Task: estimate the ML-r2SCAN+rVV10 with HSE06 band edges result for F on Te's site in BiGaTe in Cm (in the growth that favours it most) (remark: further charges may be stable).
Answer: charge-state -1 formation energy (EF at the VB maximum) 2.29 eV

Task: estimate the ML-r2SCAN+rVV10 with HSE06 band edges result for La on the Cd site in rubidium cadmium trichloride (RbCdCl3) in No. 62 (in the growth that favours it most) (remark: further charges may be stable).
Answer: charge-state -1 formation energy (EF at the VB maximum) 6.03 eV

Q: What does ML-r2SCAN with HSE06 band edges give for interstitial H in BGa7P8 in F-43m (in the growth that favours it most) (remark: further charges may be stable)?
A: The charge-state -1 formation energy (EF at the VB maximum) is 3.12 eV.

Task: estimate the ML-r2SCAN+rVV10 with HSE06 band edges result for an O vacancy defect in LaGaSi2Se5O in No. 8 (in the growth that favours it most) (remark: further charges may be stable).
Answer: charge-state -1 formation energy (EF at the VB maximum) 3.35 eV